# Estimates from a network trained on simulations for possibly hypothetical materials

Ba3GdLuS6 (R-3c) was studied in ML-r2SCAN+rVV10, where its predicted band gap equals 2.60 eV.
Sr2Sc2O5 (Pbam) was studied in ML-PBE0, where its optical dielectric constant equals 3.59.
Within ML-DFT-r2SCAN, Er9CrGe4Se3N3 (P3m1) (remark: 4f levels left out) is found to have a predicted band gap of 0.00 eV.
Within ML-DFT-r2SCAN, Ba3Bi on amorphous HfO2 (remark: a learned potential made the glass) is found to have an unrelaxed Wad of 2.33 J/m2.